Estimated by a model fitted to DFT

* ZB indium phosphide, indium vacancy neighboring a substitutional scandium impurity at the indium site (VIn–ScIn): surrogate HSE06 hybrid DFT binding energy of the complex (energy cost of separating the pair) for neutral defects 0.09 eV